| Compound | Symmetry | Theory | Result |
|---|---|---|---|
| (021) Co1 Ni2 Pd3 surface | Pmmn | ML-RPBE | RPBE-calculated nitrogen adsorption energy ΔE_N* 0.2 eV |
| (100) Bi1 Rh3 Se2 surface | Cmcm | ML-DFT-r2SCAN | ΔE_N* (r2SCAN) 1.1 eV |